Formula; Space group; System; Functional; Remark; Result
Sr18Ti3Ga4Rh6Au3; P-31m; -; ML-r2SCAN; -; Drude plasma energy ħΩ_p 1.57 eV
rhombohedral Al8MgPd6; R-3; neutral Pd monovacancy, under palladium-rich conditions; ML-r2SCAN; -; formation energy 2.46 eV
ZnAl2O4; Fd-3m; Zn migration by the vacancy mechanism, charge: 2, path: the easiest; ML-r²SCAN on a learned potential's paths; -; barrier height for migration 0.61 eV
β-Ga1.5Al0.5O3/β-In0.5Al0.5GaO3 interface, strained to β-Ga2Te3 (010); -; -; an ML model of a dielectric-dependent hybrid + spin-orbit coupling; this method failed a lab check; barrier height for holes going from the first layer to the second layer -0.11 eV
monoclinic C6H10Br2Cl2FeN8; P2_1/c; -; ML-r²SCAN+rVV10; -; electron band mass 13.4 m_e
Ca6Si3O11(OH)2; P-1; -; ML-r2SCAN; -; low-frequency dielectric constant 10.4
amorphous Ca-doped Nb2O5 (13 cation % Ca); -; -; ML-r2SCAN; a learned potential made the glass; total dielectric constant (electronic + ionic) 22.3
triclinic As2CoK4O8; P-1; (-1 1 1) surface plane, from the bulk band edges; ML-HSE06; -; E_vac − E_VBM 5.33 eV